* Ga<sub>4</sub>S<sub>11</sub>Sb<sub>11</sub>Te<sub>74</sub> glass: ML-r²SCAN+D3 (remark: a learned potential made the glass) predicted band gap excluding tail states 0.90 eV
* Co-Zn compound CoZn<sub>3</sub> in I4/mmm, interstitial Zn (Zn<sub>i</sub>) diffusion, path: the easiest: ML-r²SCAN on a learned potential's paths activation barrier for hopping 0.06 eV
* Cs3GaBi2 in Ibam: ML-r²SCAN+rVV10 hole mass 1.12 m0
* La10Se19 in P42/n, Cl on Se's site: ML-DD-RSH-CAM (remark: further charges may be stable) (+/0) thermodynamic transition level above the valence band edge 1.03 eV
* Ti3SiC2 on AlP(001): ML-r²SCAN with HSE06 band edges (remark: this method failed a lab check) n-SBH 0.40 eV
* zirconium tantalum aluminum carbide Zr<sub>2</sub>Ta<sub>4</sub>Al<sub>3</sub>C<sub>3</sub> in C2/c, (100) face: an ML model of the study of adsorption in HSE06+D4 (starting from r²SCAN's structures) ΔE<sub>ads</sub>(OH) at the HSE06-D4 level -2.27 eV
* Li4GaRhO6 in C2: ML-r2SCAN E<sub>form</sub> -1.82 eV per atom
* Cr-Au-Ga compound CrAu<sub>5</sub>Ga<sub>4</sub> in Pmmm: ML-r2SCAN E<sub>form</sub> -0.11 eV per atom
* Sb<sub>3</sub>AsO<sub>6</sub> in Pbca: ML-r²SCAN+rVV10 electron band mass 0.84 m0
* molybdenum monoboride deposited on Ga<sub>2</sub>AsSb(001): ML-r2SCAN energy per unit interface area 1.72 J m⁻²
* sodium dysprosium oxide NaDyO<sub>2</sub> in C2/c: ML-r2SCAN (remark: 4f levels left out) predicted E<sub>gap</sub> 4.97 eV
* Cu8GeSi3O16 in P-4m2: ML-r²SCAN+U electron band mass 10.9 m0